Machine-learning estimates, not calculations

{"compound": "h-boron nitride", "system": "vanadium interstitial defect next to a cobalt interstitial defect", "method": "ML-hybrid DFT (HSE06)", "remark": "shallow levels aren't counted", "transition level above valence band (+2/+1) [eV]": 2.48}
{"compound": "zinc-blende InP", "space_group": "F-43m", "system": "nearest-neighbor pair of a Mn interstitial and P replacing an In atom", "method": "ML-predicted HSE06", "binding energy with the Fermi level at the valence band's top [eV]": -0.67}
{"compound": "wurtzite AlN", "system": "substitutional Nb on the Al site and a vacancy on the N sublattice on neighbouring sites", "method": "ML-predicted HSE06", "binding energy of the pair in charge state 0 [eV]": 2.6}
{"compound": "In2O3", "space_group": "Ia-3", "system": "H migration by the interstitial mechanism, bixbyite, charge -1", "method": "estimated HSE06", "migration barrier [eV]": 1.42}
{"compound": "rhombohedral YOF", "system": "Cr_int, q = 0", "method": "ML-predicted HSE06", "diffusion barrier [eV]": 1.78}
{"compound": "β-Si3N4", "system": "1NN complex of Si on the N sublattice with an interstitial Li atom", "method": "ML-predicted HSE06", "fixed-charge binding energy for Si_N(-1) + Li_i(+1) → Si_N–Li_i(0) [eV]": 1.12}
{"compound": "diamond cubic Si", "system": "Mg on the Si site next to a Li_i interstitial", "method": "ML-predicted HSE06", "remark": "shallow levels aren't counted", "ε(0/-1) above the valence band maximum [eV]": 0.26}
{"compound": "zinc-blende GaAs", "system": "single Ni interstitial with an interstitial F atom as its nearest neighbour", "method": "surrogate HSE06", "remark": "shallow levels aren't counted", "0/-1 level relative to the VBM [eV]": 0.54}
{"compound": "TiO2", "space_group": "I41/amd", "system": "+2 state of interstitial Mn atoms, anatase", "method": "ML-estimated HSE06", "activation energy for migration [eV]": 0.89}
{"compound": "rutile GeO2", "space_group": "P42/mnm", "system": "Cl replacing an O atom next to a Mg atom occupying a Ge site", "method": "ML-HSE06", "pair binding energy for a Fermi level at the valence band's top [eV]": 0.78}
{"compound": "polar orthorhombic HfO2", "system": "K_Hf-Ta_Hf pair", "method": "ML-predicted HSE06", "remark": "shallow levels aren't counted", "ε(-6/-7) referenced to the valence band edge [eV]": 5.88}
{"compound": "monoclinic Ga2O3", "system": "Ta on the Ga sublattice immediately neighbouring Zn on the Ga sublattice", "method": "ML-estimated HSE06", "binding energy for Ta_Ga(+2) + Zn_Ga(0) → Ta_Ga–Zn_Ga(+2) [eV]": 0.33}
{"compound": "zircon, ZrSiO4", "system": "vacant Zr site next to an extra, interstitial Na atom", "method": "ML-HSE06", "remark": "shallow levels aren't counted", "E(+2/+1) − E_VBM [eV]": 0.55}
{"compound": "HfZrO4", "space_group": "Pc", "system": "first-neighbour pair formed by the Li-on-Zr substitution and O at an interstitial site, an ordered alloy", "method": "ML-predicted HSE06", "fixed-charge binding energy (q = -1) [eV]": 1.55}
{"compound": "monoclinic ZrO2", "system": "complex of a Fe interstitial and a Ni interstitial", "method": "surrogate HSE06", "complex binding energy for total charge -1 [eV]": 0.51}
{"compound": "cubic GaSb", "system": "Mo on the Ga sublattice in the first coordination shell of the Ni_i defect", "method": "ML-predicted HSE06", "binding energy of the 0 complex [eV]": 0.18}
{"compound": "A-La2O3", "system": "substitutional Zn on the La site as a nearest neighbour of P substituting for La", "method": "ML-HSE06", "binding energy with the Fermi level at mid-gap [eV]": 0.8}
{"compound": "InGaAs2", "space_group": "P-4m2", "system": "Ti in interstitial configuration carrying total charge +1, ordered zinc-blende", "method": "ML-estimated r2SCAN", "migration energy [eV]": 0.94}
{"compound": "fluorite CeO2", "system": "substitutional Ge on the Ce sublattice next to Mo substituting for Ce", "method": "ML-HSE06", "complex binding energy, Ge_Ce(+1) + Mo_Ce(+2) → Ge_Ce–Mo_Ce(+3) [eV]": 0.27}
{"compound": "diamond", "system": "palladium replacing a carbon atom next to a fluorine atom at an interstitial site", "method": "surrogate HSE06", "binding energy associated with Pd_C(+2) + F_i(-1) → Pd_C–F_i(+1) [eV]": 3.4}
{"compound": "zinc-blende ZnS", "system": "nearest-neighbor pair of interstitial Fe and a vacant Zn site", "method": "ML-HSE06", "binding energy at E_F = mid-gap [eV]": 1.8}
{"compound": "SiGe", "system": "P on interstitial sites carrying total charge 0, ordered zinc-blende", "method": "ML-r2SCAN", "migration barrier [eV]": 0.68}
{"compound": "zinc-blende AlAs", "space_group": "F-43m", "system": "O occupying one As site immediately neighbouring a single I atom replacing As", "method": "ML-predicted HSE06", "pair binding energy for a Fermi level at the valence band's top [eV]": -0.39}
{"compound": "3C-GaP", "system": "complex of calcium on the gallium site and interstitial manganese", "method": "surrogate HSE06", "remark": "shallow levels aren't counted", "E_C − ε(0/-1) [eV]": 0.53}